Estimated by a model fitted to DFT

{"compound": "monoclinic Co2Al9(011)/orthorhombic K2PtS2(011) interface", "method": "ML-estimated r²SCAN+rVV10", "remark": "this method failed a lab check: work of separation", "W_sep [J m-2]": 0.71}